{"formula": "In5As3PtSe14", "sg": "I41/amd", "xc": "ML-r2SCAN+rVV10", "remark": "without LO-TO splitting", "top zone-centre optical mode [cm⁻¹]": 266}
{"formula": "lanthanum borate", "sg": "R-3c", "xc": "ML-r2SCAN0", "remark": "without LO-TO splitting", "top zone-centre optical mode [cm⁻¹]": 1306}
{"formula": "Sr6Dy3Sb2AsO18", "sg": "P-42m", "xc": "ML-r2SCAN", "remark": "without LO-TO splitting", "top zone-centre optical mode [cm⁻¹]": 786}
{"formula": "SrPb2Zn3W2O12", "sg": "I41/acd", "xc": "ML-r2SCAN+U", "remark": "without LO-TO splitting", "top zone-centre optical mode [cm⁻¹]": 861}
{"formula": "double perovskite Ca2CoTaO6", "xc": "ML-r2SCANh", "remark": "without LO-TO splitting", "top zone-centre optical mode [cm⁻¹]": 851}
{"formula": "Sr2PbFeO6", "sg": "P2/c", "xc": "ML-r2SCAN+U", "remark": "without LO-TO splitting", "top zone-centre optical mode [cm⁻¹]": 626}
{"formula": "Ca3Ga2Si6O18", "sg": "Cccm", "xc": "ML-r2SCAN", "remark": "without LO-TO splitting", "top zone-centre optical mode [cm⁻¹]": 1163}
{"formula": "AgCd2AlSe4", "sg": "I-42m", "xc": "ML-r2SCAN+rVV10", "remark": "without LO-TO splitting", "top zone-centre optical mode [cm⁻¹]": 355}
{"formula": "CaY2SnO6", "sg": "R3", "xc": "ML-r2SCAN", "remark": "without LO-TO splitting", "top zone-centre optical mode [cm⁻¹]": 620}
{"formula": "SrCaPdAs", "sg": "F-43m", "xc": "ML-r2SCAN+rVV10", "remark": "without LO-TO splitting", "top zone-centre optical mode [cm⁻¹]": 164}
{"formula": "ScPt2Sn", "sg": "Fm-3m", "xc": "ML-r2SCAN", "remark": "without LO-TO splitting", "top zone-centre optical mode [cm⁻¹]": 207}
{"formula": "sodium periodate", "sg": "I41/a", "xc": "ML-r2SCAN", "remark": "without LO-TO splitting", "top zone-centre optical mode [cm⁻¹]": 853}